Properties predicted by machine learning for real and hypothetical materials (not calculations):

Calculations on the a-ZrO<sub>2</sub>/crystalline TiWC<sub>2</sub> interface with ML-r²SCAN (remark: a learned potential made the glass) yield a unrelaxed work of separation of 1.63 J/m².
With ML-r²SCAN, we obtain for the a-Al<sub>2</sub>O<sub>3</sub>/Ba<sub>3</sub>Ti interface (remark: a learned potential made the glass) a unrelaxed work of separation of 2.59 J/m².
With ML-r²SCAN, we obtain for CoAl on amorphous SiO2 (remark: a learned potential made the glass) a unrelaxed work of separation of 0.74 J/m².
Calculations on the a-HfO<sub>2</sub>/crystalline W<sub>3</sub>AlN<sub>4</sub> interface with ML-r²SCAN (remark: a learned potential made the glass) yield a unrelaxed work of separation of 2.11 J/m².
With ML-r²SCAN, we obtain for the a-SiO<sub>2</sub>/Co interface (remark: a learned potential made the glass) a unrelaxed work of separation of 0.99 J/m².
With ML-r²SCAN, we obtain for the a-HfO<sub>2</sub>/Re interface, interfacial oxygen 4.5 nm⁻² (remark: a learned potential made the glass) a unrelaxed work of separation of 2.56 J/m².
With ML-r²SCAN, we obtain for the a-Al<sub>2</sub>O<sub>3</sub>/crystalline NbZr interface, interfacial oxygen 2 nm⁻² (remark: a learned potential made the glass) a unrelaxed work of separation of 3.08 J/m².
With ML-r²SCAN, we obtain for the a-HfO<sub>2</sub>/crystalline MoTa interface (remark: a learned potential made the glass) a unrelaxed work of separation of 2.89 J/m².
Calculations on LaMg on amorphous HfSiO4 with ML-r²SCAN (remark: a learned potential made the glass) yield a unrelaxed work of separation of 2.35 J/m².
With ML-r²SCAN, we obtain for the a-Al<sub>2</sub>O<sub>3</sub>/crystalline W<sub>3</sub>Ir interface (remark: a learned potential made the glass) a unrelaxed work of separation of 2.58 J/m².
Calculations on CoTa on amorphous SiO2 with ML-r²SCAN (remark: a learned potential made the glass) yield a unrelaxed work of separation of 1.79 J/m².
With ML-r²SCAN, we obtain for the a-ZrO<sub>2</sub>/InMg interface, interfacial oxygen 4.5 nm⁻² (remark: a learned potential made the glass) a unrelaxed work of separation of 3.56 J/m².
With ML-r²SCAN, we obtain for the a-SiO<sub>2</sub>/crystalline V<sub>3</sub>YN<sub>4</sub> interface (remark: a learned potential made the glass) a unrelaxed work of separation of 1.09 J/m².
Calculations on the a-ZrO<sub>2</sub>/AlTa interface with ML-r²SCAN (remark: a learned potential made the glass) yield a unrelaxed work of separation of 2.38 J/m².
Calculations on MoTl on amorphous Al2O3 with 2 O/nm² between them with ML-r²SCAN (remark: a learned potential made the glass) yield a unrelaxed work of separation of 1.16 J/m².
Calculations on Tl3Ta on amorphous ZrO2 with ML-r²SCAN (remark: a learned potential made the glass) yield a unrelaxed work of separation of 0.49 J/m².
With ML-r²SCAN, we obtain for Ir3Cd on amorphous Al2O3 (remark: a learned potential made the glass) a unrelaxed work of separation of 1.05 J/m².
With ML-r²SCAN, we obtain for the a-Al<sub>2</sub>O<sub>3</sub>/Pt<sub>3</sub>Cu interface (remark: a learned potential made the glass) a unrelaxed work of separation of 1.35 J/m².
Calculations on the a-Al<sub>2</sub>O<sub>3</sub>/Al<sub>3</sub>Ca interface with ML-r²SCAN (remark: a learned potential made the glass) yield a unrelaxed work of separation of 1.65 J/m².
Calculations on the a-Al<sub>2</sub>O<sub>3</sub>/C<sub>3</sub>In interface with ML-r²SCAN (remark: a learned potential made the glass) yield a unrelaxed work of separation of 0.93 J/m².
With ML-r²SCAN, we obtain for the a-SiO<sub>2</sub>/largely disordered ScV interface (remark: a learned potential made the glass) a unrelaxed work of separation of 3.84 J/m².
Calculations on the a-ZrO<sub>2</sub>/crystalline Au<sub>3</sub>ZrC<sub>4</sub> interface with ML-r²SCAN (remark: a learned potential made the glass) yield a unrelaxed work of separation of 1.84 J/m².
Calculations on the a-ZrO<sub>2</sub>/crystalline AgIr interface, interfacial oxygen 2 nm⁻² with ML-r²SCAN (remark: a learned potential made the glass) yield a unrelaxed work of separation of 1.98 J/m².
Calculations on the a-Al<sub>2</sub>O<sub>3</sub>/Ti<sub>3</sub>Au interface with ML-r²SCAN (remark: a learned potential made the glass) yield a unrelaxed work of separation of 2.87 J/m².
With ML-r²SCAN, we obtain for the a-HfSiO<sub>4</sub>/crystalline Lu interface (remark: a learned potential made the glass) a unrelaxed work of separation of 4.01 J/m².
Calculations on the a-HfO<sub>2</sub>/Sb<sub>3</sub>Zr interface, interfacial oxygen 4.5 nm⁻² with ML-r²SCAN (remark: a learned potential made the glass) yield a unrelaxed work of separation of 2.91 J/m².
With ML-r²SCAN, we obtain for Ga3Ti on amorphous Al2O3 (remark: a learned potential made the glass) a unrelaxed work of separation of 0.83 J/m².
Calculations on La3W on amorphous Al2O3 with ML-r²SCAN (remark: a learned potential made the glass) yield a unrelaxed work of separation of 2.90 J/m².
With ML-r²SCAN, we obtain for Nb3V on amorphous Al2O3 with 7 O/nm² between them (remark: a learned potential made the glass) a unrelaxed work of separation of 1.98 J/m².
Calculations on the a-Al<sub>2</sub>O<sub>3</sub>/crystalline Mo<sub>3</sub>NbN<sub>4</sub> interface, interfacial oxygen 7 nm⁻² with ML-r²SCAN (remark: a learned potential made the glass) yield a unrelaxed work of separation of 2.97 J/m².
Calculations on the a-Al<sub>2</sub>O<sub>3</sub>/OsRh interface with ML-r²SCAN (remark: a learned potential made the glass) yield a unrelaxed work of separation of 1.45 J/m².
Calculations on Zn3Cd on amorphous Al2O3 with 2 O/nm² between them with ML-r²SCAN (remark: a learned potential made the glass) yield a unrelaxed work of separation of 1.82 J/m².